Estimates, from a fitted model

# ML-estimated Poisson's ratio; ML-estimated bulk modulus [GPa]; ML-estimated room-temperature thermal conductivity [W/(cm K)]; ML-estimated volume per atom [Å³]
orthorhombic Cu2Ga0.1Hf0.9Se3 (Imm2), 0.27, 43.9, 0.0115, 21
CuCdGaSe3, 0.34, 61, 0.0178, 24
Nb4Ti6C7N3, 0.21, 275, 0.311, 10.5
Nd3Li, 0.28, 26.5, 0.098, 32
CoZn1.6Mn0.4O3, 0.35, 153, 0.0400, 11.3
Ba0.4Sr0.6O, 0.26, 83, 0.0265, 18.7
CoCu3N6Sr6, 0.29, 75, 0.0244, 18.6
CaP2, 0.24, 50, 0.0290, 21